The following values are all machine-learning estimates of the named functional's results, rather than calculations or measurements. Some random noise has been added.

Estimated binding energy (positive if they attract) (between neutral defects) for the complex formed by zirconium-site yttrium and hafnium-site yttrium (YZr–YHf) in HfZrO4 (Pc, ordered alloy structure) (surrogate HSE06): 0.5 eV.
The surrogate HSE06 data give the binding energy (neutral pair from neutral constituents, positive if bound) for the H-Ta pair (H_{i}–Ta_{Zn}) in ZnTe as 2.3 eV.
Entry for S substituting for Ge at the junction of V5Si3 and Ge(001) (remark: an idealized interface): surrogate r2SCAN interfacial segregation energy = -3.49 eV.
The entry for a Pd–Ru defect pair (Pd(i)–Ru(Si)) in silicon-I records the surrogate HSE06 binding energy E_b (neutral pair from neutral constituents, energy released on pairing) as 1.4 eV.
For the E_bind (neutral pair from neutral constituents, isolated defects minus complex) for Zn on Si's site next to Zr on Si's site in diamond cubic Si (Fd-3m), the surrogate HSE06 value is about 1.0 eV.
If surrogate HSE06 is used for one W atom in an interstitial position bound to the GeV complex in silicon-I, the resulting sequential binding energy (energy with which the preformed neutral cluster holds one further neutral interstitial) is 3.73 eV.
Going by surrogate r2SCAN, the interfacial dopant segregation energy for one Ga atom in place of a host Si atom at the interface of MgGa2 on Si(111) (remark: an idealized interface) should be -1.0 eV.
Applied to amorphous Zn0.7Zr0.3O1.3 on Si(001) with an extra W atom between lattice sites at the interface (remark: an idealized interface; a learned potential made the glass), surrogate r2SCAN gives the best-site segregation energy (interface minus semiconductor interior) as 0.0 eV.
If surrogate HSE06 is used for a complex of Si-site Cd and interstitial C in quartz (O$_{2}$Si) (No. 154), the resulting binding energy E$_{b}$ for neutral pair from neutral constituents (positive = bound) is 4.3 eV.
Surrogate HSE06 association energy (energy cost of separating the pair) for neutral defects for Te on O's site next to interstitial Sc in α-Al2O3 (R-3c): about 1.2 eV.
The surrogate r²SCAN+rVV10 data give the impurity-modified work of separation for a film of Pd(111) on MgAl2O4(001) with 2.3 O atoms per square nanometre at the interface (remark: this method failed a lab check: a work of adhesion's change between two substrates) as 1.0 J/m2.
Based on surrogate r2SCAN, the segregation energy (energy change on moving the dopant from inside the semiconductor to its most stable interface site) for one Cl atom in an interstitial position located at the SiGe(110)/GdSi (FeB type) boundary (remark: an idealized interface) is estimated at -5.46 eV.
This section concerns a layer of Ag(001) on a substrate of MgF2(100) with F at 1/3 monolayer coverage sandwiched between them (remark: this method failed a lab check: a work of adhesion's change between two substrates), whose interfacial work of separation (both surfaces relaxed, impurity retained by the one that binds it more strongly) in surrogate r²SCAN+rVV10 is 0.83 J/m2.
